Values estimated by a neural network for materials that may not exist:

triclinic Mg3Fe4V6O24 (space group P-1), Mg(i) diffusion, ion charge: 3, path: the easiest | ML-HSE06 on a learned potential's paths | activation barrier for hopping: 0.91 eV
G-type Ce2Si2O7, O vacancy hopping, ion charge: -2, path: the easiest | ML-r2SCAN on a learned potential's paths | activation barrier for hopping: 0.73 eV
monoclinic La2C3 (space group C2/m), La(i) diffusion, ion charge: 2, path: the easiest | ML-r2SCAN on a learned potential's paths | activation barrier for hopping: 0.83 eV
BaLa2B10O19 (space group C2), Ba migration by the vacancy mechanism, charge: 2, path: the easiest | ML-HSE06 on a learned potential's paths | activation barrier for hopping: 2.78 eV
cubic Ga3Se4 (space group Fd-3m), Se vacancy hopping, path: the easiest | ML-r2SCAN on a learned potential's paths | activation barrier for hopping: 0.96 eV
tetragonal MgZnSe2 (space group P-4m2), Mg(i) diffusion, ion charge: 2, path: the easiest | ML-r2SCAN+rVV10 on a learned potential's paths | activation barrier for hopping: 0.67 eV
Rb2NpO2F4 (space group C2/m), O migration by the vacancy mechanism, charge: 2, path: the easiest | ML-HSE06 on a learned potential's paths | activation barrier for hopping: 0.75 eV
CoC (space group R-3m), C migration by the vacancy mechanism, path: the easiest | ML-r2SCAN on a learned potential's paths | activation barrier for hopping: 1.33 eV
corundum-type Co2O3, O vacancy hopping, ion charge: -2, path: the easiest | ML-HSE06 on a learned potential's paths | activation barrier for hopping: 2.32 eV
hexagonal AlZn2CrRhAu8 (space group P-6m2), Cr(i) diffusion, path: the easiest | ML-r2SCAN on a learned potential's paths | activation barrier for hopping: 0.76 eV
Pb4ZrSn3O12 (space group I4mm), Pb migration by the vacancy mechanism, charge: 2, path: the easiest | ML-HSE06 on a learned potential's paths | activation barrier for hopping: 3.03 eV
cubic Fe4N3 (space group P-43m), Fe(i) diffusion, path: the easiest | ML-r2SCAN on a learned potential's paths | activation barrier for hopping: 1.02 eV
trigonal Ti2PTe2 (space group P-3m1), Ti(i) diffusion, path: the easiest | ML-r2SCAN+rVV10 on a learned potential's paths | activation barrier for hopping: 1.14 eV
TlPaF6 (space group R-3m), F migration by the vacancy mechanism, charge: -1, path: the easiest | ML-HSE06 on a learned potential's paths | activation barrier for hopping: 0.16 eV
monoclinic HfO2 (space group P21/c), O vacancy hopping, ion charge: -2, path: the easiest | ML-r2SCAN on a learned potential's paths | activation barrier for hopping: 0.81 eV
monoclinic MgMoO4 (space group P2/c), Mg vacancy hopping, ion charge: 2, path: the easiest | ML-r2SCAN+U on a learned potential's paths | activation barrier for hopping: 1.62 eV
BaPdSn6 (space group P4/mmm), Sn migration by the interstitial mechanism, path: the easiest | ML-r2SCAN on a learned potential's paths | activation barrier for hopping: 0.22 eV
orthorhombic Ag3AsS4 (space group Pmn21), Ag vacancy hopping, ion charge: 1, path: the easiest | ML-HSE06 on a learned potential's paths | activation barrier for hopping: 0.34 eV
BaSrZr2O6 (space group Cmmm), Zr migration by the interstitial mechanism, charge: 2, path: the easiest | ML-r2SCAN on a learned potential's paths | activation barrier for hopping: 1.73 eV
Zn2Mo3O8 (space group P63mc), Zn migration by the vacancy mechanism, charge: 2, path: the easiest | ML-r2SCAN+U on a learned potential's paths | activation barrier for hopping: 0.89 eV
orthorhombic La3YNb4O16 (space group Pmn21), Y vacancy hopping, ion charge: 3, path: the easiest | ML-HSE06 on a learned potential's paths | activation barrier for hopping: 2.80 eV
monoclinic Gd28In3GaN32 (space group P2/c), Gd vacancy hopping, ion charge: 3, path: the easiest | ML-r2SCAN on a learned potential's paths | activation barrier for hopping: 2.54 eV
tetragonal Zn7Cu8Ni18Ag (space group P4/mmm), Cu(i) diffusion, path: the easiest | ML-r2SCAN on a learned potential's paths | activation barrier for hopping: 0.32 eV
tetragonal TiTaN2 (space group P4/mmm), N vacancy hopping, path: the easiest | ML-r2SCAN on a learned potential's paths | activation barrier for hopping: 2.23 eV